Machine-learning estimates for known or invented materials (not first-principles results)

We ran ML-r2SCAN + SOC on CaGa2O4 in R3m and found that its spin splitting of the valence band is 0.09 meV. When Rb2Gd2Te4Pb5O22 in P2/m is calculated with ML-r2SCAN, the cohesive energy Ec including the spin-orbit interaction is 4.14 eV per atom. When TlZnInCl4 in P21/m is calculated with ML-r2SCAN+rVV10 shifted to the HSE06 gap, the double refraction for 589 nm light is 0.077. We ran ML-r2SCAN on CuWF4 in I4/mcm and found that its Curie-Weiss temperature θCW is 7 K. We ran ML-r2SCAN on beta-RbNdMo2O8 and found that its lattice vibrational free energy at 298 K is 28 meV atom⁻¹. We ran ML-r2SCAN shifted to the HSE06 gap on NaGaP2S6 in Fdd2 and found that its predicted absorption onset energy minus bandgap is 0.228 eV. When H12C14Se5S5O4 (11-1) in P-1 (from the bulk band edges) is calculated with ML-r2SCAN, the electron affinity χ is 3.92 eV. When GeGdAgS3 in C2/m is calculated with ML-r2SCAN+rVV10, the mass density is 5.53 g cm⁻³.